Surrogate-model predictions

Task: estimate the estimated r2SCAN+rVV10 result for rhombohedral LaAlO₃ (011̄2) covered by tetragonal Pd₄Se (001) (remark: this method failed a lab check: work of separation).
Answer: ideal work of separation 1.84 J/m²

Q: What does estimated r2SCAN+rVV10 give for cubic GeTe (110) covered by rhombohedral PtCoO₂ (011̄2) (remark: this method failed a lab check: work of separation)?
A: The ideal work of separation is 1.14 J/m².